Formula  Symmetry  Case  Functional  Remark  Result
trigonal Sr<sub>3</sub>Al<sub>3</sub>Ge<sub>2</sub>SbO<sub>14</sub>  P321, no. 150  bismuth substituting for aluminum, growth conditions giving the lowest defect formation energy  ML-r2SCAN with HSE06 band edges  further charges may be stable  midgap formation energy 1.37 eV
In0.375Ga0.625As0.125P0.875–GaP0.375As0.625 heterointerface on a (001) GaAs substrate  -  -  ML-HSE06 + spin-orbit coupling  this method failed a lab check  ΔEv (In0.375Ga0.625As0.125P0.875 relative to GaAs0.625P0.375) -0.26 eV
MnO2  P42/mnm  -  ML-DFT-r2SCAN  -  direction-averaged coefficient of linear thermal expansion (CLTE) at 300 K 4.5 ppm/°C
In0.625Ga0.375Sb/In0.4375Al0.5625As0.9375Sb0.0625 on Al0.625Ga0.375As0.1875Sb0.8125(001)  -  -  ML-HSE06 + spin-orbit coupling  this method failed a lab check  ΔEv (In0.625Ga0.375Sb relative to In0.4375Al0.5625As0.9375Sb0.0625) 0.96 eV
silver palladium chromium oxide AgPdCrO4  Imma, #74  -  ML-DFT-r2SCAN  -  conduction-band effective mass 0.90 m_0
bilayer La2Cl5  -  -  ML-r2SCAN+rVV10  this method failed a lab check  work of separation 0.240 J/m^2
strontium bismuth gallium oxide Sr6Bi2Ga12O27  R3, #146  hydrogen at an interstitial site (H_i), at the chemical potential limit most favorable to the defect  ML-r2SCAN with HSE06 band edges  further charges may be stable  midgap formation energy 0.58 eV
Se50Sb36Ge9S5 glass  -  -  ML-r2SCAN+D3  a learned potential made the glass  predicted energy gap excluding band tails 1.51 eV